Estimates, from a fitted model

Columns: ML-estimated v_L [km/s]; ML-estimated total thermal conductivity [W/m·K]; ML-estimated bulk modulus K [GPa]; ML-estimated formation enthalpy [eV atom⁻¹]
ZrAlSb = 5.2 18.3 90 -0.68
Cu2.84Ag0.16SbSe4 = 3.9 2.01 62 -0.22
TeMo6S14Cl12 = 2.9 1.40 16 -0.69
K8Zn15.59Cu2.41Sb28 = 3.4 1.82 38 -0.27
Co0.95Al0.05 = 5.9 69 180 -0.05
CaPdP = 5.4 19.6 90 -1.09
AlSnTe3 = 2.8 0.67 29 -0.37
Sr0.92Ni4Sb7.91Sn4.09 = 4.3 13.7 80 -0.29
Cu2Ga0.06Ge0.94Se3 = 3.6 1.59 48 -0.31
V2TlC = 5.2 23.4 160 -0.29